A fitted model's guesses for possibly hypothetical materials.

- orthorhombic Ba2MgSbAs (Cmc21): ML-r²SCAN+rVV10 estimated band gap with spin-orbit coupling 0.94 eV